ML estimates for possibly hypothetical materials (not simulated directly)

When the C8H13NO2(001) surface (P2_1, monoclinic) (from the bulk band edges) is calculated with ML-r2SCAN meta-GGA, the ionization energy is 5.61 eV.